- BaRaAlBiF10 (space group P1): ML-r2SCAN shifted to the HSE06 gap birefringence at 589 nm 0.0194
- LaDyO2Cl2 (space group Pmma): ML-r2SCAN+rVV10 shifted to the HSE06 gap birefringence at 589 nm 0.051
- C18H10N2SSe (space group Pmn21): ML-r2SCAN+rVV10 shifted to the HSE06 gap birefringence at 589 nm 0.64
- Mn3Tl3Co3Sb2As6Se21 (space group P21/m): ML-r2SCAN shifted to the HSE06 gap birefringence at 589 nm 0.42
- MgV3CrO8 (magnesium vanadium chromium oxide) (space group C2/m): ML-r2SCAN+U shifted to the HSE06 gap birefringence at 589 nm 0.45
- Ba2Hg(AsO4)2 (space group R-3m): ML-r2SCAN shifted to the HSE06 gap birefringence at 589 nm 0.040
- CdB4N2H4Cl2 (space group C2/m): ML-r2SCAN+rVV10 shifted to the HSE06 gap birefringence at 589 nm 0.122
- BaReH9 (barium rhenium hydride) (space group P63/mmc): ML-r2SCAN shifted to the HSE06 gap birefringence at 589 nm 0.048